Estimates, from a fitted model

compound | ML-estimated band gap [electronvolts]
K$_{10}$W$_{3}$Se$_{12}$S$_{2}$ = 2.20
Ba3PdBeO6 = 2.08
Ag$_{3}$SBr$_{0.62}$I$_{0.38}$ = 1.03
Nd$_{3}$Ni$_{2}$Sb$_{3}$O$_{14}$ = 3.14
gadolinium manganese chromium oxide GdMn$_{0.75}$Cr$_{0.25}$O$_{3}$ = 1.35
V3N5 = 0.63
K$_{2}$SiB$_{4}$O$_{9}$ = 6.83
KSbW$_{0.86}$S$_{1.14}$O$_{8}$ = 3.70
strontium gadolinium tantalate = 4.66
ytterbium samarium strontium arsenide Yb$_{0.9}$Sm$_{0.1}$Sr$_{2}$As$_{2}$ [No. 164] = 0.90
LaYTe$_{2.75}$S$_{0.25}$ = 0.86
samarium gadolinium bromide Sm$_{0.85}$Gd$_{0.15}$Br$_{3}$ = 4.14
Hg$_{3}$AsO$_{0.15}$S$_{3.85}$Br = 2.39
Sb$_{2}$Se$_{2.14}$S$_{0.86}$ = 1.26
GeAg$_{2}$O$_{2}$ = 1.72
Cs$_{2}$AgBi$_{0.23}$Sb$_{0.77}$Br$_{6}$ = 2.14